Surrogate-model predictions

| formula | symmetry | system | functional | remark | result |
|---|---|---|---|---|---|
| HfZrO4 | Pc | C_Zr-H_i pair, an ordered alloy | ML-estimated HSE06 | - | complex binding energy with E_F at mid-gap 1.33 eV |
| monoclinic HfO2 | - | Al-on-Hf substitution paired with an interstitial Cu atom at nearest-neighbour distance | ML-predicted HSE06 | - | neutral binding energy 5.22 eV |
| SiC | P63mc | interstitial phosphorus diffusion, 4H, charge +1 | ML-estimated r2SCAN | - | long-range migration barrier 1.61 eV |
| wurtzite AlN | P63mc | Mg at an Al site beside a Cd_Al substitution | ML-HSE06 | shallow levels aren't counted | ε(+1/0) measured down from the conduction band edge 5.45 eV |
| wurtzite ZnO | P63mc | substitutional Mg on the Zn site directly beside C occupying one O site | ML-HSE06 | shallow levels aren't counted | ε(0/-1) referenced to the valence band edge 1.94 eV |
| beta-Ga2O3 | C2/m | Mo on Ga's site next to interstitial Cu | ML-predicted HSE06 | shallow levels aren't counted | +2/+1 level, VBM-referenced 2.75 eV |
| diamond cubic Si | - | Be on Si's site next to Se on Si's site | ML-predicted HSE06 | - | neutral binding energy 3.55 eV |